Rough figures, taken from calculations and perturbed at random

approximate HSE06 gives S on O's site next to W on Hf's site in monoclinic HfO2 in P21/c (remark: a level of S_O–W_Hf may be missing) a (4+/2+) transition level above the valence band of 1.55 eV.
approximate HSE06 predicts that a pair made of a vacancy on the silicon sublattice and a scandium-on-silicon substitution in 4H-silicon carbide (remark: Sc_Si–v_Si(0) can rearrange into a lower defect; the host may rearrange around Sc_Si–v_Si(0); Sc_Si–v_Si(-1) can rearrange into a lower defect; Sc_Si–v_Si can rearrange into a lower defect) has a (0/-) acceptor level above the valence band of 0.99 eV.
approximate HSE06 predicts that a vacancy on the gallium sublattice in alpha-gallium nitride has a (-/2-) double acceptor level above the valence band of 1.71 eV.
approximate HSE06 gives a pair made of a tin-on-indium substitution and a carbon-on-oxygen substitution in cubic indium oxide (remark: at or just beyond a band edge in HSE06) a (0/-) acceptor level above the valence band of 2.35 eV.
approximate HSE06 predicts that a pair made of a zinc-on-gallium substitution and a carbon-on-oxygen substitution in beta-gallium oxide (remark: the host may rearrange around C_O–Zn_Ga(+5); C_O–Zn_Ga(+5) may not be converged) has a (5+/3+) transition level above the valence band of 1.38 eV.
approximate r2SCAN predicts that diffusion of the F_{O}-V_{O} complex in rutile tin dioxide in #136 (q=+1) (remark: The lowest form has the vacancy as far from the guest as the definition allows, so they may repel, and be kept together only by the definition; In r2SCAN, at the highest saddle, a mostly filled level lies 0.13 eV above the host's conduction edge, so with that method's gap the defect may not hold this charge there) has an E_m (3D) of 2.9 eV.
approximate HSE06 predicts that a tantalum-on-hafnium substitution in HZO in #7 (an ordered alloy) (remark: some electrons of Ta_Hf(-3) may be the host's own; some electrons of Ta_Hf(-4) may be the host's own) has a (3-/4-) transition level above the valence band of 5.15 eV.
approximate HSE06 gives an oxygen divacancy in alpha-quartz silica a pair binding energy (V_{O}⁻ + V_{O}⁰ -> (V_{O}–V_{O})⁻, energy released on pairing) of 0.5 eV.
approximate HSE06 gives a pair made of oxygen on a lattice site and arsenic on a lattice site in cubic diamond (carbon) (remark: As_C–O_C(0) has rearranged away from the named sites; As_C–O_C(-1) is lower with its parts further apart) a (0/-) acceptor level above the valence band of 3.39 eV.
approximate HSE06 predicts that a pair made of copper at an interstitial site and a calcium-on-aluminum substitution in alpha-alumina (remark: Ca_Al–Cu_i(+3) may not be converged) has a (3+/2+) triple donor level below the conduction band of 7.96 eV.
approximate HSE06 predicts that a pair made of a selenium-on-sulfur substitution and a phosphorus-on-sulfur substitution in molybdenite (molybdenum disulfide) in #194 (remark: P_S–Se_S(-1) has its parts in two layers) has a pair binding energy (neutral defects, energy released on pairing) of -0.47 eV.
approximate HSE06 gives a pair made of a vacancy on the nitrogen sublattice and a zirconium-on-aluminum substitution in wurtzite aluminum nitride a (-/2-) double acceptor level above the valence band of 4.67 eV.
approximate HSE06 gives Mg on B's site next to a vacancy of N in BN in F-43m a (2+/+) double donor level above the valence band of 0.37 eV.
approximate HSE06 gives Cl on O's site next to Ga on Zr's site in monoclinic ZrO2 in P21/c (remark: the host may rearrange around Cl_O–Ga_Zr(+4)) a (4+/0) transition level above the valence band of 1.39 eV.
approximate HSE06 gives N on P's site next to S on P's site in zinc-blende GaP in F-43m a pair binding energy (N_{P}⁰ + S_{P}⁺ -> (N_{P}–S_{P})⁺, energy released on pairing) of -0.41 eV.
approximate HSE06 predicts that a pair made of a silicon-on-scandium substitution and a silicon-on-scandium substitution in C-type scandium oxide has a pair binding energy (Si_{Sc}⁺ + Si_{Sc}⁺ -> (Si_{Sc}–Si_{Sc})²⁺, energy released on pairing) of 0.43 eV.
approximate r2SCAN predicts that In migration by the interstitial mechanism in SrTiO3 in I4/mcm (tetragonal, charge +3) has an E_m (3D) of 0.9 eV.
approximate HSE06 predicts that a pair made of an antimony-on-germanium substitution and a fluorine-on-oxygen substitution in rutile germanium dioxide in #136 has a pair binding energy (F_{O}⁺ + Sb_{Ge}⁺ + 2 e⁻ -> (F_{O}–Sb_{Ge})⁰, energy released on pairing) of 0.5 eV.
approximate HSE06 predicts that In on Si's site next to a vacancy of Si in diamond cubic Si in Fd-3m has a (+/0) donor level above the valence band of 0.77 eV.
approximate r2SCAN gives migration of the ruthenium interstitial in zincblende zinc telluride in #216 (q=0, unpaired electrons: 2) (remark: The search reached its limit of time before it had tried every likely hop, so a lower path is likelier than usual) an E_m (3D) of 1.01 eV.